| Crystal | Symmetry | Theory | E$_{form}$ [eV atom⁻¹] |
|---|---|---|---|
| Ag$_7$Cs$_3$In$_{10}$ | P-3m1 | ML-r²SCAN | -0.12 |
| H$_{48}$K$_{16}$LiMn$_7$V$_8$ | Fm-3m | ML-r2SCAN+rVV10 | -0.25 |
| La2Au17 | R-3m | ML-r²SCAN | -0.33 |
| HfO$_{12}$W$_6$ | R-3 | ML-r²SCAN | -2.19 |
| Pb7MnCr8F40 | P1 | ML-r2SCAN+U | -2.90 |
| C5F4O3 | Pbcn | ML-r2SCAN+rVV10 | -1.03 |
| ZnVGa | Pnma | ML-r²SCAN | -0.15 |
| Ba$_3$HfO$_5$ | Imm2 | ML-r²SCAN | -3.22 |
| ordered TiHg$_{0.5}$Zn$_{0.5}$ | P4/mmm | ML-r²SCAN | -0.17 |
| Sn2TiO4 | Cmc21 | ML-r²SCAN | -2.15 |
| Ga$_2$Mg$_3$Ru | Immm | ML-r²SCAN | -0.19 |
| Ti4AgAu3 | P4/mmm | ML-r²SCAN | -0.33 |
| Zr3Au2 | P4mm | ML-r²SCAN | -0.49 |
| V2Fe6Co | I4/mmm | ML-r²SCAN | -0.10 |
| Ta2Co2SnSb2Rh14 | I-4m2 | ML-r²SCAN | -0.36 |
| Mo$_2$O$_6$Zr | P2$_1$/c | ML-r2SCAN+rVV10 | -2.65 |